These calculated values have been blurred a little, so none is exact

Si occupying one C site in the first coordination shell of Mg on the C sublattice in C (Fd-3m) was studied in approximate HSE06, where its 0/-1 level relative to the VBM equals 4.58 eV.

The As_N-Mn_Ga pair in wurtzite GaN was studied in approximate HSE06, where its ε(+1/0) referenced to the valence band edge equals 1.18 eV.

The first-neighbour pair formed by a single Bi atom replacing Si and Bi on the Si sublattice in silicon was studied in approximate HSE06, where its binding energy (attraction positive) for Bi_Si(0) + Bi_Si(+1) → Bi_Si–Bi_Si(+1) equals -0.41 eV.

Within approximate HSE06, the Ge_Al-Zn_Al complex in wurtzite AlN is found to have a pair binding energy (Ge_Al(+1) + Zn_Al(-1) → Ge_Al–Zn_Al(0)) of 0.73 eV.